Estimates from a network trained on simulations for materials that may not exist

Task: estimate the ML-r²SCAN+rVV10 with HSE06 band edges result for Ir (111) deposited on ZnWO₄ (010).
Answer: electron injection barrier 0.87 eV

Task: estimate the ML-r2SCAN result for the amorphous HfSiO₄–largely disordered Zn₃Ca interface, with 2 O/nm² at the interface (remark: a learned potential made the glass; this method failed a lab check).
Answer: Φ_m,eff 3.86 eV

Q: What does ML-HSE06 give for CsGeF₃ in R3m?
A: The predicted band gap E_g is 4.89 eV.

Task: estimate the ML-r2SCAN result for Re and Ti on each other's sites in B2 TiRe (charge: 0).
Answer: antisite pair formation energy (nearby sites) 1.82 eV